Estimates from a network trained on simulations for known or invented materials:

When orthorhombic MnCr2B9 [#20] is calculated with ML-DFT (r2SCAN) (remark: without LO-TO splitting), the highest-frequency Γ mode without LO–TO splitting is 998 cm^-1.